Crystal & Symmetry & Case & Theory & Remark & Result \\
\hline
AgBi2PtS3 & R-3m & - & ML-r2SCAN+rVV10 & - & ωp 2.82 eV \\
orthorhombic CaLa₆Co₂ & Immm & - & ML-r²SCAN & - & predicted bandgap energy 0.00 eV \\
monoclinic AgNiCoO₄ (20-3) surface & P2/m & from the bulk band edges & ML-HSE & - & ionization potential (IP) 6.75 eV \\
amorphous Si₀.₅₃B₀.₃₈Ge₀.₀₉O₁.₈₁ & - & - & ML-r2SCAN+rVV10 & a learned potential made the glass & formation energy -2.70 eV atom⁻¹ \\
monolayer SnS₂/Re (0001) interface & - & - & ML-r2SCAN+rVV10 & - & work of separation without relaxation 6.51 J m-2 \\
amorphous Si51Mg26Y23 oxide & - & - & ML-r²SCAN & a learned potential made the glass & predicted Eg including tail states 4.54 eV \\
triclinic Sr₃Mg₃Co₄WSeO₁₈ & P-1 & 300 K & ML-r²SCAN & - & lattice thermal conductivity κl in the absence of isotopic disorder 3.17 W m⁻¹ K⁻¹ \\
Cs2InGa2 & P4/mbm & - & ML-r²SCAN & - & B0 16.9 GPa \\
Ga3ZrO6 & C2/c & Ga and Zr on each other's sites, charge: 0 & ML-r²SCAN & - & defect formation energy E_form of a closely spaced antisite pair 0.75 eV \\
SrThMg2F12 & C2/c & - & ML-r2SCAN+U & - & hole effective mass mp* 10.9 mₑ \\
tetragonal Mn₇GaN₂ & P4/mmm & - & ML-HSE & - & predicted bandgap energy 0.00 eV \\
hexagonal Rb₃MgScHfO₆ & P-6c2 & - & ML-r2SCAN+rVV10 & - & hole effective mass mp* 2.95 mₑ \\
amorphous As₃₁Ge₃₆In₉Se₂₄ & - & - & ML-r2SCAN with HSE06's shift & a learned potential made the glass; this method failed a lab check & predicted Tauc optical gap 0.54 eV \\
AlSb₀.₅As₀.₅/Ga₀.₉₃₇₅Al₀.₀₆₂₅Sb grown on InAs₀.₅P₀.₅(001) & - & - & ML-HSE06 with spin–orbit coupling & this method failed a lab check & VBO (first layer − the second layer) -0.80 eV \\
YScO₃/NaSb₀.₅Ta₀.₅O₃ grown on SrTiO₃(001) & - & - & an ML model of a dielectric-dependent hybrid with spin–orbit coupling & this method failed a lab check & VBO (first layer − the second layer) 0.57 eV \\
orthorhombic La₂O(CO₃)₂ & Pmna & - & ML-r²SCAN & - & modulus of rigidity 41.8 GPa \\